Estimated by a model fitted to DFT

{"compound": "monoclinic HfO2", "system": "Hf at an O site next to an extra, interstitial H atom", "method": "ML-estimated HSE06", "remark": "shallow levels aren't counted", "thermodynamic +7/+5 level above the valence band [eV]": 1.81}
{"compound": "3C-SiC", "system": "O at an interstitial site and Bi substituting for C side by side", "method": "estimated HSE06", "remark": "shallow levels aren't counted", "energy of the +3/+2 transition above the valence band top [eV]": 0.13}
{"compound": "wurtzite AlN", "system": "C at a site normally held by N and the In_Al substitutional defect side by side", "method": "ML-HSE06", "remark": "shallow levels aren't counted", "ε(+5/+4) above the valence band maximum [eV]": 0.15}